Estimates, from a fitted model

For each compound: ML-estimated index of refraction; ML-estimated linear thermal expansion coefficient [10⁻⁶/K]
Al₀.₂₁Ga₀.₆₃Te: 3.04, 11.9
FOPr: 1.86, 12.6
Fe₁.₀₅Mn₀.₀₁Si₀.₂₈₈Ge₀.₆₇₂H₆O₆ (space group #86): 1.69, 15.9
NiHO4 (space group Cmcm): 2.33, 19.2
Lu₄Ti₃O₁₂: 2.26, 9.5
Cs₂Ca(GeO₃)₂: 1.71, 13.2
Ba₂CCl₂O₃: 1.69, 22.1
NaCo(SiO₃)₂: 1.77, 10.0
Ba3OsI2F8: 1.70, 18.9
CdSnSb2: 3.33, 5.8
NdSI: 2.34, 17.2
Fe₂Bi₅F₂₁ (space group #92): 1.71, 16.0
Ba₂CoNO₆ (space group #225): 1.99, 17.2
Na₂Mg₀.₉₆Ca₀.₀₄C₂O₆: 1.57, 19.7
Ti0.3Pt0.7O2 (space group P42/nmc): 2.97, 4.8
Ru0.97Ir0.03Se2: 4.14, 8.7
SnH8N2Br6 (space group Fm-3m): 1.83, 32.3
LiZn(CO3)(OH): 1.57, 16.8
Na₂CuH₄Cl₄O₂: 1.63, 23.2
LiFe₃CoF₁₂: 1.59, 15.4
K₂MgSe₂O₈: 1.57, 25.6
KBrCl₂: 1.70, 46.7
LiRb₂SiI₇: 1.99, 40.0
MnBiSe₂Br: 3.16, 15.1